Predictions of a model fitted to DFT for known or invented materials (not first-principles results):

Compound, Theory, Remark, Work of separation [J/m²]
TaSi2 (10-10) grown on CaCN2 (01-12), ML-r2SCAN+rVV10, this method failed a lab check, 1.18
TiO2 (112) (I41/amd) grown on CrB (010), ML-r2SCAN+rVV10, this method failed a lab check, 2.44
NiSb2 (101) grown on Ba2TiO4 (10-1), ML-r2SCAN+rVV10, this method failed a lab check, 0.70
LaMg2 (100) grown on GaSb (100), ML-r2SCAN+rVV10, this method failed a lab check, 2.14
NdOCl (001) grown on Li2CN2 (101), ML-r2SCAN+rVV10, this method failed a lab check, 0.32
"Fm-3m ZrN(100) on Immm Nb3B4(101), fit 4", ML-r2SCAN+rVV10, this method failed a lab check, 3.13
"BaMg2P2 (10-11) grown on LaCuOS (101), coincidence cell 2", ML-r2SCAN+rVV10, this method failed a lab check, 0.99
Cu3Al (100) grown on BeTe (110), ML-r2SCAN+rVV10, this method failed a lab check, 0.82